Learned estimates of DFT results for possibly hypothetical materials (not calculations)

Q: What does ML-r²SCAN give for Bi9Ag4Co6Th6Sr in #3?
A: The predicted band gap is 0.00 eV.

Task: estimate the ML-r2SCAN+rVV10 result for Li3Ba2PaS6 in C2/m.
Answer: predicted band gap 2.14 eV